Task: estimate the ML-r2SCAN meta-GGA result for orthorhombic Y3MgScGaPt3 in Amm2.
Answer: cohesive energy with SOC 5.10 eV per atom

Q: What does ML-r²SCAN+rVV10 give for monoclinic SInBi3 in P2_1/m?
A: The ε2 at 633 nm is 25.3.

Q: What does ML-r2SCAN meta-GGA give for monoclinic InNiSi2 in Cm?
A: The elastic stiffness constant C11 is 175 GPa.

Task: estimate the ML-r2SCAN meta-GGA result for monoclinic IrCu4 in C2/c.
Answer: 450 nm reflectance 60.0 %

Task: estimate the ML-r²SCAN+rVV10 result for RbSrLaSnHgSe5 in P2/c.
Answer: elastic stiffness constant C66 17.8 GPa

Q: What does ML-r2SCAN meta-GGA give for CoNbO3 in R3c?
A: The maximum magnetic moment on an individual atom is 2.36 μB.

Task: estimate the ML-r2SCAN meta-GGA result for hexagonal Zr5MnSn3 in P6_3/mcm.
Answer: absolute DOS spin polarization at EF 1.5 %

Task: estimate the ML-r2SCAN meta-GGA result for BaGaSn in P3m1.
Answer: density of states at the Fermi energy 0.442 per eV per atom

Q: What does ML-r2SCAN meta-GGA give for rhombohedral Mg4Pt5Sn6 in R3m?
A: The mean ε2 over 800–2500 nm (interband only, no Drude term) is 31.1.

Task: estimate the ML-r2SCAN meta-GGA result for hexagonal ScTiAl in P-62m.
Answer: L* 77.8

Task: estimate the ML-HSE06+D3 result for rhombohedral InS in R3m.
Answer: mean atomic volume 25.1 Å3/atom

Q: What does ML-r²SCAN shifted to the HSE06 gap give for trigonal CaVSbO6 in P-31c?
A: The birefringence Δn at long wavelengths is 0.182.

Task: estimate the ML-r2SCAN meta-GGA result for monoclinic Cu3PSe3S in Cm.
Answer: electron density-of-states effective mass 0.39 m₀

Task: estimate the ML-r²SCAN with HSE06's shift result for amorphous Zr39Co35Al26 oxynitride with 28% N (remark: a learned potential made the glass; this method failed a lab check).
Answer: real part of the refractive index at 633 nm 2.216

Q: What does ML-r2SCAN meta-GGA give for monoclinic La4Co3C5 in C2/m?
A: The elastic stiffness constant C11 is 164 GPa.

Q: What does ML-r2SCAN meta-GGA give for monoclinic Ba4Be2TePtO11 in Cm?
A: The universal elastic anisotropy (AU) is 0.68.